Output of a DFT surrogate for materials that may not exist.

Crystal & Symmetry & Case & Functional & Remark & Result \\
\hline
junction between β-AlIn$_x$Ga$_{1-x}$O$_3$ (x = 0.25) and β-Al$_{1.5}$In$_{0.25}$Ga$_{0.25}$O$_3$, ($\bar{2}$01) orientation, at the in-plane lattice constant of β-Al$_{0.5}$Ga$_{1.5}$O$_3$ & - & - & an ML model of a dielectric-dependent hybrid with spin–orbit coupling & this method failed a lab check & valence band offset (β-AlIn$_{0.25}$Ga$_{0.75}$O$_3$ relative to β-Al$_{1.5}$In$_{0.25}$Ga$_{0.25}$O$_3$) 0.14 eV \\
Zn$_6$Si$_2$Sn & No. 156 & (01$\bar{1}$2)-oriented surface & ML-r2SCAN+rVV10 & - & specific surface energy 0.76 J m-2 \\
HfSe$_2$O$_8$ & No. 62 & point defect $\mathrm{Vac_{O}}^{0}$, O-rich regime & ML-r²SCAN & - & E$_{form}$ 1.15 eV \\
Ca$_2$N/monolayer α-In$_2$Se$_3$ (octahedral In down) & - & - & ML-r2SCAN+rVV10 & - & rigid work of separation 2.81 J m-2 \\
Sn$_2$Sc$_5$Si$_2$ & No. 107 & - & ML-r²SCAN & - & plasma frequency 1.94 eV \\
Hf$_2$Si/α-Ga$_2$O$_3$(0001) stack & - & - & ML-r²SCAN & - & interface energy per unit area -4.08 J m-2 \\
CaSnO2 & Pmmn & (001) surface & an ML model of the study of adsorption in HSE06+D4 (starting from r2SCAN+rVV10's structures) & - & energy of adsorption of CO from the D4-corrected HSE06 hybrid functional -0.25 eV \\
trigonal PtTe$_2$(0001) on top of tetragonal Ga$_2$AsP(100) [zincblende (110)] & - & - & ML-r2SCAN+rVV10 & this method failed a lab check & work of separation per unit area 0.38 J m-2 \\
Ru$_3$NbSc$_2$ & No. 65 & - & ML-r²SCAN & - & plasma frequency 5.12 eV \\
ZnPt3 & Pm-3m & neutral Pt vacancy, Pt-rich & ML-r²SCAN & - & E$_{form}$ 1.29 eV \\
AlCuFrF$_6$ & No. 74 & (0 1 0)-oriented surface, from the bulk band edges & ML-r2SCAN+rVV10 & - & valence band maximum below the vacuum level 6.17 eV \\
PtAgSbO$_4$ & No. 74 & - & ML-r²SCAN & - & conduction-band effective mass 0.47 m_e \\
Sb & R-3m & dilute Mn solute & ML-r2SCAN+rVV10 & - & solution enthalpy referenced to the pure solute element 0.63 eV \\
MoRhPd2 & R3m & - & ML-r²SCAN & - & enthalpy of formation -0.06 eV atom⁻¹ \\
RhNi$_6$Mo & No. 69 & vacancy-mediated molybdenum self-diffusion, path: the easiest & ML-r2SCAN on a learned potential's paths & - & migration barrier E$_m$ 2.01 eV \\
CoFeSe$_3$ homobilayer & - & - & ML-r2SCAN+rVV10 & this method failed a lab check & separation energy per unit area 0.417 J m-2 \\
CsAsO3 & P212121 & (011) surface, from the bulk band edges & ML-HSE & - & valence band maximum below the vacuum level 7.30 eV \\
1T-TaS$_2$/monolayer SnS & - & - & ML-r2SCAN+rVV10 with HSE06 band edges & this method failed a lab check & n-SBH 1.80 eV \\
a-SiCaON (29.1 at.% Si, 13.7 at.% Ca, 28 at.% O and 29.2 at.% N) & - & - & ML-r2SCAN+rVV10 & a learned potential made the glass & density (d) 2.87 g/cm³ \\
hexagonal NbN(10$\bar{1}$0) on top of tetragonal Ba$_4$As$_2$O(001) & - & - & ML-r2SCAN+rVV10 & this method failed a lab check & work of separation per unit area 0.92 J m-2 \\
Al$_3$O$_{10}$P$_2$ & No. 14 & calculated at 300 K & ML-r2SCAN+U & - & k$_L$ (no isotope scattering) 4.8 W m-1 K-1 \\
Zn$_4$CuCa$_5$ & No. 123 & (1 1 3)-oriented surface & ML-r²SCAN & - & r2SCAN-calculated adsorption energy E$_{ads}$ for NH$_3$ -0.71 eV \\
Au$_3$Zn$_{10}$Mg$_4$Hf$_2$Ba$_3$ & No. 187 & (20$\bar{2}$1)-oriented surface & ML-GGA-PBEsol & - & specific surface energy 0.92 J m-2 \\
Pmc21 AlInN2(100) [wurtzite (11-20)] on Fm-3m BaO(100), fit 2 & - & - & ML-r2SCAN+rVV10 & this method failed a lab check & work of separation per unit area 1.90 J m-2 \\
amorphous SiO$_2$/HfO$_2$ stack with an oxide layer whose cations are 75% praseodymium and 25% dysprosium & - & - & ML-r²SCAN & a learned potential made the glass; this method failed a lab check; the HfO2 is largely crystalline & V$_{th}$ shift -0.564 V \\
KSi & No. 14 & vanadium on the silicon site, defect formation energy minimized over growth conditions & ML-r2SCAN+rVV10 with HSE06 band edges & further charges may be stable & defect formation enthalpy with the Fermi energy at midgap 2.12 eV \\
cubic KMgF$_3$(100) on top of cubic Si(110), lattice match 4 & - & - & ML-r2SCAN+rVV10 & this method failed a lab check & work of separation per unit area 0.39 J m-2 \\
a-S-Ti-Ag (25 at.% Ti and 16 at.% Ag, balance S) & - & - & ML-r2SCAN+rVV10 & a learned potential made the glass & density (d) 4.32 g/cm³ \\
SnAgY & No. 216 & - & ML-r²SCAN & - & electrical resistivity at 300 K 42.1 μΩ cm \\
a-Ge-Te-Se (21 at.% Te and 17 at.% Se, balance Ge) & - & - & ML-r2SCAN+rVV10 & a learned potential made the glass & density (d) 5.22 g/cm³ \\
BaAl2Si2 & I4/mmm & (100) surface & ML-r²SCAN & - & work function φ 3.50 eV \\
Ti$_2$CaBaN$_4$ & No. 99 & - & ML-r²SCAN & - & enthalpy of formation -1.54 eV atom⁻¹ \\